crystal  symmetry  method  shear modulus [GPa]
F$_2$MnP$_3$Zn$_2$  P6$_3$/mmc  ML-DFT-r2SCAN  31
Zr3Ti2Ag20W3  P4/mmm  ML-DFT-r2SCAN  39
In$_8$Mg$_6$S$_9$Se$_9$  P31m  ML-r²SCAN+rVV10  19
LuZr2Ti3AuTe2  Amm2  ML-r²SCAN+rVV10  60
Ni$_2$O$_8$PtRh  Cmmm  ML-r²SCAN+U  88
Zn12Ag4N3  I4/mmm  ML-DFT-r2SCAN  46
Cu$_3$P$_8$Zr$_6$  R$\bar{3}$m  ML-DFT-r2SCAN  73
strontium cobaltite  P6$_3$22  ML-r²SCAN+U  47
Cu$_3$Pt$_4$Sn  I4/mmm  ML-DFT-r2SCAN  63
AuBaSr  C2/m  ML-r²SCAN+rVV10  8
O$_{11}$Ta$_6$Ti$_2$  P2$_1$/m  ML-r²SCAN+U  102
CuH$_{12}$Ir$_2$Na$_2$Pd$_8$Sr$_2$  Cm  ML-DFT-r2SCAN  33